Mn4Ga18Sn3Te32S12 (P-43m), temperature: 300 by ML-r²SCAN → isotopically pure average lattice thermal conductivity at 300 K (r2SCAN, BTE) 1.23 W/m-K
Ba4SrZn5 (#123) by ML-r²SCAN → formation energy from the elements -0.15 eV/atom
NaNp6Cl13 (Pc), (12-1) surface, from the bulk band edges by ML-r2SCAN+U+rVV10 → IP 4.08 eV
strontium hydride bromide (#129) by ML-r2SCAN and r2SCAN+rVV10 → ε(0) 8.3
P-4m2 InGaSb2(100) [zincblende (110)] on R-3m B6O(10-11) by ML-r2SCAN+rVV10 with HSE06 band edges → VBO (InGaSb2 relative to B6O) 1.08 eV
Sr2BeS3 (#62) by ML-HSE → estimated bandgap 3.34 eV
RaTcO3 (#194), neutral missing O atom (v_O), O-rich by ML-r²SCAN → ΔEf 4.46 eV
Li3AlGe2O7 (#173) by ML-HSE → estimated bandgap 5.70 eV
film of SiC(100) [F-43m] on cubic CaO(100) by ML-r2SCAN+rVV10 (remark: this method failed a lab check) → work of separation (WoS) 1.66 J/m^2
Zn3Ga4Se4S6 (#11) by ML-HSE06+D3 → estimated bandgap 2.29 eV
La5Mg12Zn2Ir5 (#65) by ML-r²SCAN → formation energy from the elements -0.41 eV/atom
Li2Rh3Ge5 (#72) by ML-r²SCAN → modulus of rigidity (G) 42.8 GPa
MgAl2O4(001) covered by Ga(010) by ML-r2SCAN+rVV10 with HSE06 band edges → Schottky barrier height for electrons 3.75 eV
Mg4Ga3Al (#229), (3 2 1) surface by ML-r²SCAN → surface energy 0.72 J/m^2
a-Zn0.75Ge0.13Ga0.12O1.19 by ML-r²SCAN (remark: a learned potential made the glass) → εs 11.8
a-Ag0.23In0.06Te0.04Se0.67 by ML-r2SCAN+rVV10 (remark: a learned potential made the glass) → volumetric mass density 5.87 g cm⁻³
TiAl3 on CdZnTe2(001) by ML-r²SCAN → interfacial energy per unit area (γ_int) 0.97 J/m^2
beta-wolfram, Fe as a dilute alloying solute by ML-r²SCAN → dissolution energy from the elemental solute 0.68 eV
I4/mmm In(001) on I-42d CuAlS2(110) by ML-r2SCAN+rVV10 with HSE06 band edges (remark: this method failed a lab check) → Schottky barrier height for electrons 1.69 eV
zirconium (#194), Cr as a dilute alloying solute by ML-r²SCAN → dissolution energy from the elemental solute 0.77 eV
Na4La3ScTi8O24 (#8) by ML-r2SCAN, quasi-harmonic to first order → r²SCAN orientation-averaged coefficient of linear thermal expansion at 300 K 10.5 10⁻⁶/K
Ba3Ga2S5F2 (#139), (1 0 2) surface by ML-r²SCAN → IP 4.99 eV
AlPSb (Sb content 75%)/Si heterojunction, coherently strained to (110)-oriented InP by ML-HSE06 + SOC (remark: this method failed a lab check) → VBO (AlP0.25Sb0.75 relative to Si) 0.13 eV
1L-BiOBr contacted by Pd(100) by ML-r2SCAN+rVV10 → unrelaxed interfacial cleavage energy 0.80 J/m^2
YSbSe3 (#160), neutral missing Sb atom (v_Sb), Sb-rich by ML-r2SCAN+rVV10 → ΔEf 1.44 eV
interface between ScRu and GaSb(100) by ML-r²SCAN → interfacial energy per unit area (γ_int) -0.31 J/m^2
film of SiZrO4 on Ge by ML-r2SCAN with hybrid band edges (remark: a learned potential made the glass; this method failed a lab check) → CBO (SiZrO4 relative to Ge) 3.07 eV
orthorhombic Ag3AsS4(010) contacted by bcc Cr(111) by ML-r2SCAN+rVV10 with HSE06 band edges (remark: this method failed a lab check) → Schottky barrier height for electrons 0.77 eV
Fe3GaSi2 (P212121), (001) surface by ML-r²SCAN → hydrogen adsorption energy calculated with the r²SCAN functional -0.31 eV
1L-PdS2 contacted by PtTe by ML-r2SCAN+rVV10 → unrelaxed interfacial cleavage energy 0.32 J/m^2
TiTe2O5 (Pnma) by ML-r2SCAN+U → valence-band hole effective mass 1.81 m0
InAlAs (In content 68.75%)/InAlSb (In content 43.75%) heterojunction, coherently strained to (001)-oriented InP by ML-HSE06 + SOC (remark: this method failed a lab check) → VBO (In0.6875Al0.3125As relative to In0.4375Al0.5625Sb) -0.90 eV